Estimates for ideal, clean interfaces

## TaP(103) [I4$_{1}$md] with a SrHg(100) [Pm$\bar{3}$m] overlayer
estimated r²SCAN+rVV10 results
work of separation: 1.93 J/m²

## TbMg(100) [Pm$\bar{3}$m] with a LaCu$_{2}$(0001) [P6/mmm] overlayer
estimated r²SCAN+rVV10 results
work of separation: 2.51 J/m²

## Fd-3m LuRh2(111) on P63/mmc MoSe2(0001)
estimated r²SCAN+rVV10 results
remark: this method failed a lab check: work of separation
work of separation: 1.37 J/m²

## TbPO$_{4}$(100) [I4$_{1}$/amd] with a Hf$_{2}$N$_{2}$S(0001) [P$\bar{3}$m1] overlayer
estimated r²SCAN+rVV10 results
work of separation: 1.19 J/m²

## Pm-3n Mo3Ga(110) on Pnma ThS2(011)
estimated r²SCAN+rVV10 results
remark: this method failed a lab check: work of separation
work of separation: 2.51 J/m²

## Li$_{3}$NbO$_{4}$(100) [I$\bar{4}$3m] with a PdCu$_{3}$(100) [Pm$\bar{3}$m] overlayer
estimated r²SCAN+rVV10 results
remark: this method failed a lab check: work of separation
work of separation: 0.8 J/m²

## P21212 Pd7Se4(010) on P4/mmm MnGa(001)
estimated r²SCAN+rVV10 results
work of separation: 3.28 J/m²

## BeP$_{2}$(11$\bar{1}$) [C2/c] with a MoTe$_{2}$(0001) [P6$_{3}$/mmc] overlayer
estimated r²SCAN+rVV10 results
work of separation: 0.35 J/m²